Machine-learning estimates, not calculations

4H-SiC, Fe interstitial adjacent to a B-for-Si substitution | ML-hybrid DFT (HSE06) (remark: shallow levels aren't counted) | (−1/0) CTL above the VBM: 3 eV
wurtzite GaN (space group P63mc), Li interstitial adjacent to a C interstitial | ML-estimated hybrid DFT (HSE06) | binding energy E_b for E_F = E_v + E_g/2 (positive = bound): 0.27 eV
diamond-cubic Ge, substitutional Sb adjacent to substitutional B | ML-predicted hybrid DFT (HSE06) | binding energy E_b for neutral defects (positive = bound): 1.09 eV
α-Al2O3 (space group R-3c), P on O's site next to interstitial O | estimated hybrid DFT (HSE06) | binding energy E_b for neutral defects (positive = bound): 1.89 eV
hafnon (HfSiO4), Sr-for-Hf substitution adjacent to a Ge-for-Hf substitution | ML-predicted hybrid DFT (HSE06) | binding energy E_b for Ge_Hf^-2 + Sr_Hf^-2 -> (Ge_Hf–Sr_Hf)^-4 (positive = bound): -1.01 eV
wurtzite ZnO (space group P63mc), Br on O's site next to Cu on Zn's site | ML-estimated hybrid DFT (HSE06) (remark: shallow levels aren't counted) | (0/+1) CTL above the VBM: 2.15 eV
cubic InP (space group F-43m), H interstitial adjacent to a Hf-for-In substitution | ML-estimated hybrid DFT (HSE06) | binding energy E_b for Hf_In^+1 + H_i^+1 -> (Hf_In–H_i)^+2 (positive = bound): -0.25 eV
bixbyite In2O3, Fe diffusing interstitially, 1+ charge state | ML-estimated DFT (r2SCAN) | migration barrier: 0.59 eV
monoclinic HfO2, Se-for-O substitution adjacent to a Mo-for-Hf substitution | surrogate hybrid DFT (HSE06) (remark: shallow levels aren't counted) | (−4/−3) CTL above the VBM: 5.67 eV
ZnGaInO4 (space group P2/m), Fe interstitial adjacent to a Ti-for-In substitution, atomically ordered alloy | ML-hybrid DFT (HSE06) (remark: shallow levels aren't counted) | (+4/+5) CTL above the VBM: 0.01 eV
zinc-blende Si0.5Ge0.5, Cu interstitial adjacent to a Sb-for-Si substitution, atomically ordered alloy | estimated hybrid DFT (HSE06) (remark: shallow levels aren't counted) | (0/+2) CTL above the VBM: 0.62 eV
monoclinic ZrO2, Si-for-O substitution adjacent to a Ca-for-Zr substitution | ML-hybrid DFT (HSE06) (remark: shallow levels aren't counted) | (0/+2) CTL above the VBM: 3.25 eV
Si-I, Mn interstitial adjacent to substitutional Ag | ML-predicted hybrid DFT (HSE06) | binding energy E_b for E_F = E_v + E_g/2 (positive = bound): 1.64 eV
2H-AlN, Se-for-N substitution adjacent to a Ge-for-Al substitution | ML-predicted hybrid DFT (HSE06) (remark: shallow levels aren't counted) | (−1/0) CTL above the VBM: 5.4 eV
rutile TiO2, Sb diffusing interstitially, 1+ charge state | ML-estimated hybrid DFT (HSE06) | migration barrier: 1.15 eV
β-Ga2O3, Mn interstitial adjacent to a N-for-O substitution | estimated hybrid DFT (HSE06) | binding energy E_b for neutral defects (positive = bound): 1.98 eV
zinc-blende CdTe, Pt diffusing interstitially, 2+ charge state | ML-estimated hybrid DFT (HSE06) | migration barrier: 0.74 eV
beta-Si3N4, Si vacancy adjacent to a Sn-for-Si substitution | ML-hybrid DFT (HSE06) (remark: shallow levels aren't counted) | (−3/−2) CTL above the VBM: 3.24 eV
bixbyite Sc2O3, Cu diffusing interstitially, neutral charge state | ML-predicted DFT (r2SCAN) | migration barrier: 0.85 eV
α-quartz SiO2, N-for-O substitution adjacent to a Ca-for-Si substitution | surrogate hybrid DFT (HSE06) (remark: shallow levels aren't counted) | (+1/+2) CTL below the CBM: 6.33 eV
zinc-blende GaAs (space group F-43m), In-for-Ga substitution adjacent to a Be-for-Ga substitution | estimated hybrid DFT (HSE06) | binding energy E_b for Be_Ga^-1 + In_Ga^0 -> (Be_Ga–In_Ga)^-1 (positive = bound): 0.02 eV
diamond-cubic C, Cr diffusing interstitially, 3+ charge state | estimated DFT (r2SCAN) | migration barrier: 2.13 eV
HfZrO4 (space group Pc), La on Hf's site next to interstitial Cr, an ordered alloy | ML-estimated hybrid DFT (HSE06) | binding energy E_b for E_F = E_v + E_g/2 (positive = bound): 0.64 eV
bixbyite Y2O3, Be-for-Y substitution adjacent to an As-for-O substitution | ML-predicted hybrid DFT (HSE06) | binding energy E_b for As_O^+1 + Be_Y^-1 -> (As_O–Be_Y)^0 (positive = bound): 2.22 eV